# Estimates from a network trained on simulations

We ran ML-r2SCAN on monoclinic Zr2VTe6 in C2/m and found that its room-temperature resistivity is 128 μΩ·cm.

We ran ML-PBEsol + spin-orbit coupling on orthorhombic Ca2CuAu2 in Immm and found that its room-temperature resistivity is 13 μΩ·cm.

We ran ML-PBEsol on orthorhombic Ta2Mn3CuRe4Rh10 in Pmmm and found that its room-temperature resistivity is 30 μΩ·cm.

When tetragonal Pd7Ir16 in I-42m is calculated with ML-r2SCAN, the room-temperature resistivity is 27 μΩ·cm.

We ran ML-PBEsol on tetragonal MnNi2Lu3 in P4/mmm and found that its room-temperature resistivity is 24 μΩ·cm.

We ran ML-PBEsol + spin-orbit coupling on Cs2LaS2 in R-3m and found that its room-temperature resistivity is 36 μΩ·cm.

When CaAs3 in P-1 is calculated with ML-r2SCAN, the room-temperature resistivity is 91 μΩ·cm.

When rhombohedral Y3MgZn4 in R-3m is calculated with ML-r2SCAN, the room-temperature resistivity is 41 μΩ·cm.

When CaFeZnAl3 in P-6m2 is calculated with ML-r2SCAN, the room-temperature resistivity is 45 μΩ·cm.

We ran ML-r2SCAN on rhombohedral MgZr2 in R-3m and found that its room-temperature resistivity is 55 μΩ·cm.

We ran ML-r2SCAN on trigonal Sc3CdCu4Bi2O2 in P-3 and found that its room-temperature resistivity is 38 μΩ·cm.

We ran ML-PBEsol + spin-orbit coupling on Hf14TiCu12Si6C6 in P63/mmc and found that its room-temperature resistivity is 79 μΩ·cm.

We ran ML-r2SCAN on tetragonal BSn in P4/nmm and found that its room-temperature resistivity is 9 μΩ·cm.

We ran ML-PBEsol on tetragonal Fe8Au in I4/mmm and found that its room-temperature resistivity is 8 μΩ·cm.

We ran ML-PBEsol + spin-orbit coupling on monoclinic Cu5AgGe2P9 in P2/m and found that its room-temperature resistivity is 43 μΩ·cm.

We ran ML-r2SCAN on orthorhombic Ru5Rh in Amm2 and found that its room-temperature resistivity is 11 μΩ·cm.

We ran ML-r2SCAN on trigonal Y4FeCu3BiS6 in P3m1 and found that its room-temperature resistivity is 85 μΩ·cm.

When tetragonal WCr8 in I4/mmm is calculated with ML-r2SCAN, the room-temperature resistivity is 19 μΩ·cm.

When monoclinic Cs4In8Pd7Rh in C2/m is calculated with ML-r2SCAN, the room-temperature resistivity is 51 μΩ·cm.

When orthorhombic Ti3SnN in Cmcm is calculated with ML-PBEsol, the room-temperature resistivity is 39 μΩ·cm.

When PdPt4 in I4/m is calculated with ML-PBEsol, the room-temperature resistivity is 14 μΩ·cm.

We ran ML-r2SCAN on tetragonal BaHf6Al2Ni4 in P4/mbm and found that its room-temperature resistivity is 78 μΩ·cm.

When cubic NGeGa2 in Fm-3m is calculated with ML-r2SCAN, the room-temperature resistivity is 24 μΩ·cm.

We ran ML-r2SCAN on rhombohedral NbCo2Pd in R-3m and found that its room-temperature resistivity is 29 μΩ·cm.

When cubic Mg17Ru12 in I-43m is calculated with ML-r2SCAN, the room-temperature resistivity is 81 μΩ·cm.

When Ti9Mn4Al6Zn8 in C2/m is calculated with ML-r2SCAN, the room-temperature resistivity is 117 μΩ·cm.

When tetragonal Sc5RuIr4 in P4/mmm is calculated with ML-PBEsol, the room-temperature resistivity is 4.5 μΩ·cm.

When tetragonal TlIn2S4 in I-4 is calculated with ML-PBEsol, the room-temperature resistivity is 103 μΩ·cm.

We ran ML-r2SCAN on LiTm15Mg7Cu18 in Cmmm and found that its room-temperature resistivity is 40 μΩ·cm.

We ran ML-r2SCAN on Ti2Co3Mo2P7 in I-43m and found that its room-temperature resistivity is 112 μΩ·cm.

When monoclinic Nb8InC4 in C2/m is calculated with ML-r2SCAN, the room-temperature resistivity is 72 μΩ·cm.

We ran ML-r2SCAN on trigonal Mg2Rh in P-3m1 and found that its room-temperature resistivity is 9 μΩ·cm.